Properties predicted by machine learning for possibly hypothetical materials (not calculations)

Formula; Method; Remark; Young's modulus [GPa]
a-Si₃₂.₃Ge₁O₆₆.₇; ML-r²SCAN+rVV10; a learned potential made the glass; 67